Estimates for ideal, clean interfaces

With ML-r2SCAN+rVV10, we obtain for the hexagonal TaS2(0001)/orthorhombic Bi2TeO6(010) interface (remark: this method failed a lab check: work of separation) a work of separation of 0.35 J/m².
Calculations on the cubic YPt2(100)/cubic RbGeI3(100) interface with ML-r2SCAN+rVV10 (remark: this method failed a lab check: work of separation) yield a work of separation of 1.68 J/m².
Calculations on the tetragonal SrHCl(001)/cubic CaTe(100) interface with ML-r2SCAN+rVV10 yield a work of separation of 0.2 J/m².
Calculations on the cubic LiTl(110)/cubic CuCl(110) interface with ML-r2SCAN+rVV10 (remark: this method failed a lab check: work of separation) yield a work of separation of 0.92 J/m².
With ML-r2SCAN+rVV10, we obtain for the trigonal IrGe4(10-11)/tetragonal MoSi2(001) interface a work of separation of 2.59 J/m².
With ML-r2SCAN+rVV10, we obtain for the tetragonal Hf3Ge(100)/cubic La2Sn2O7(100) interface (remark: this method failed a lab check: work of separation) a work of separation of 3.24 J/m².
Calculations on Pm-3m CsPbCl3(110) on Pnma CaTiO3(010) with ML-r2SCAN+rVV10 yield a work of separation of 0.48 J/m².
Calculations on the cubic NdMg2(111)/cubic C(111) interface with ML-r2SCAN+rVV10 (remark: this method failed a lab check: work of separation) yield a work of separation of 3.91 J/m².
With ML-r2SCAN+rVV10, we obtain for the orthorhombic NiSi(001)/hexagonal Sr(10-11) interface a work of separation of 2.11 J/m².
With ML-r2SCAN+rVV10, we obtain for I-4 ZnGa2Se4(100) on F-43m ZnS(110) a work of separation of 0.19 J/m².
Calculations on the hexagonal WN(0001)/cubic CsF(110) interface with ML-r2SCAN+rVV10 (remark: this method failed a lab check: work of separation) yield a work of separation of 0.81 J/m².
With ML-r2SCAN+rVV10, we obtain for the tetragonal Sn(110)/tetragonal IrO2(110) interface a work of separation of 2.26 J/m².
Calculations on P-6m2 LiPd(0001) on P63mc ZnS(10-10) with ML-r2SCAN+rVV10 (remark: this method failed a lab check: work of separation) yield a work of separation of 1.31 J/m².
Calculations on the cubic Pt(100)/cubic NdPt2(110) interface with ML-r2SCAN+rVV10 yield a work of separation of 4.07 J/m².
With ML-r2SCAN+rVV10, we obtain for the tetragonal Gd2BiO2(001)/tetragonal NbRu(111) interface a work of separation of 3.23 J/m².
With ML-r2SCAN+rVV10, we obtain for the hexagonal Mg(0001)/hexagonal PbI2(0001) [4H polytype] interface (remark: this method failed a lab check: work of separation) a work of separation of 0.15 J/m².
With ML-r2SCAN+rVV10, we obtain for the orthorhombic Ni2Si(100)/triclinic HfZrO4(001) [baddeleyite (001)] interface (remark: this method failed a lab check: work of separation) a work of separation of 1.82 J/m².
Calculations on the hexagonal Ta3AlC2(0001)/monoclinic ZnAs2(100) interface with ML-r2SCAN+rVV10 (remark: this method failed a lab check: work of separation) yield a work of separation of 2.14 J/m².
With ML-r2SCAN+rVV10, we obtain for the cubic Nb3Sn(111)/cubic YH2(111) interface a work of separation of 2.13 J/m².
Calculations on the tetragonal RbAlF4(001)/rhombohedral RhF3(01-12) interface with ML-r2SCAN+rVV10 yield a work of separation of 0.25 J/m².
Calculations on P63/mmc Ti3SiC2(0001) on P63/mmc Er(0001) with ML-r2SCAN+rVV10 yield a work of separation of 3.95 J/m².
Calculations on the rhombohedral Ni3S2(21-31)/orthorhombic AlGaN2(100) [wurtzite (11-20)] interface with ML-r2SCAN+rVV10 (remark: this method failed a lab check: work of separation) yield a work of separation of 0.83 J/m².
With ML-r2SCAN+rVV10, we obtain for the TaN(10-10) (P-6m2)/tetragonal ZnSnAs2(110) interface (remark: this method failed a lab check: work of separation) a work of separation of 0.48 J/m².
Calculations on the hexagonal WSe2(0001)/tetragonal Ba2ZrS4(110) interface with ML-r2SCAN+rVV10 yield a work of separation of 0.24 J/m².
With ML-r2SCAN+rVV10, we obtain for the tetragonal TaO2(100)/trigonal Ni2In3(0001) interface a work of separation of 0.68 J/m².
Calculations on the cubic HoTl(111)/orthorhombic OsP2(010) interface with ML-r2SCAN+rVV10 (remark: this method failed a lab check: work of separation) yield a work of separation of 2.63 J/m².
With ML-r2SCAN+rVV10, we obtain for the cubic TbMg(100)/hexagonal Ti(10-10) interface a work of separation of 2.81 J/m².
Calculations on the cubic LaMg2(111)/cubic ZrRu(111) interface with ML-r2SCAN+rVV10 yield a work of separation of 3.34 J/m².
Calculations on the cubic TbMg(100)/cubic YPt2(111) interface with ML-r2SCAN+rVV10 yield a work of separation of 3.44 J/m².
With ML-r2SCAN+rVV10, we obtain for the hexagonal TaSi2(10-11)/cubic BaTe(100) interface (remark: this method failed a lab check: work of separation) a work of separation of 0.67 J/m².
With ML-r2SCAN+rVV10, we obtain for P4mm BaTiO3(100) on F-43m TiPtGe(110) a work of separation of 1.94 J/m².
Calculations on the orthorhombic Ni3B(010)/cubic SrMg(111) interface with ML-r2SCAN+rVV10 yield a work of separation of 3.06 J/m².